Estimates, from a fitted model

Columns: ML-estimated coefficient of thermal conductivity [W/(m K)]; ML-estimated formation enthalpy [eV/atom]
NiCoTe2, 13.6, -0.23
Sr2Ge0.1Si0.9, 0.90, -0.44
PdHo2ZnO6, 2.49, -2.53
ErSbSe2O, 1.52, -1.73
BeAl1.98Cr0.02O4, 28.6, -3.42
KY0.2Lu0.8F4, 2.34, -3.98
Y0.0471Gd0.8958O, 11.0, -3.20
Ag2Mg4Tm6GeSe16, 1.02, -1.52